Estimated by a model fitted to DFT

MoS2 (P63/mmc), H migration by the interstitial mechanism, bulk 2H, charge +1
functional: ML-estimated r²SCAN
migration barrier: 0.55 eV

hafnium zirconium oxide (HfZrO$_4$) (Pc, No. 7), Lu$_\text{Zr}$-Sr$_\text{Zr}$ pair, ordered mixed crystal
functional: ML-estimated HSE06
binding energy (positive if they attract) (Lu_Zr(-1) + Sr_Zr(-2) → Lu_Zr–Sr_Zr(-3)): -0.31 eV

β-Ga2O3 (C2/m), Nb on Ga's site next to interstitial Ni
functional: surrogate HSE06
remark: shallow levels aren't counted
transition level above valence band (+3/+2): 2.08 eV

bixbyite In2O3 (Ia-3), F on O's site next to interstitial Be
functional: ML-HSE06
binding energy (positive if they attract) (F_O(+1) + Be_i(+2) → F_O–Be_i(+3)): -0.74 eV

α-Al2O3 (R-3c), Br on O's site next to La on Al's site
functional: ML-estimated HSE06
binding energy (positive if they attract) (Br_O(+1) + La_Al(0) → Br_O–La_Al(+1)): 0.63 eV

gallium arsenide (GaAs), Mo$_\text{Ga}$-Si$_\text{As}$ pair
functional: estimated HSE06
remark: shallow levels aren't counted
transition level above valence band (+1/0): 0.55 eV

4H-SiC (P6$_3$mc, No. 186), Au$_\text{C}$-P$_\text{C}$ pair
functional: ML-estimated HSE06
binding energy (positive if they attract) (Au_C(+1) + P_C(+1) → Au_C–P_C(+2)): -0.21 eV

TiO2 (I41/amd), Mn migration by the interstitial mechanism, anatase, charge +4
functional: ML-predicted r²SCAN
migration barrier: 1.14 eV